# Surrogate-model predictions for possibly hypothetical materials (not simulated directly)

LaBe₈H₁₅Cl₄ (P6₃/mmc) by ML-r2SCAN+rVV10 → bulk elastic modulus 31 GPa
TiTa2Te4 (C2/m) by ML-DFT (r2SCAN) → bulk elastic modulus 69 GPa
BaTaO₂N (Pmn2₁) by ML-DFT (r2SCAN) → bulk elastic modulus 156 GPa
LuZrN2 (Pm-3m) by ML-DFT (r2SCAN) → bulk elastic modulus 232 GPa
BaScGe (Imm2) by ML-r2SCAN+rVV10 → bulk elastic modulus 38 GPa
Ce₂ZrGe₃ (Pnma) by ML-DFT (r2SCAN) → bulk elastic modulus 76 GPa
TaV2Sn2C2 (R-3m) by ML-DFT (r2SCAN) → bulk elastic modulus 137 GPa
La2Sc2SbS3 (P63/mmc) by ML-r2SCAN+rVV10 → bulk elastic modulus 86 GPa